Surrogate-model predictions

According to ML-predicted HSE06, a B_Si substitution next to substitutional Be on the Si sublattice in β-Si3N4 (remark: shallow levels aren't counted) has a charge transition level (+1/0) below the conduction band minimum of 5.62 eV.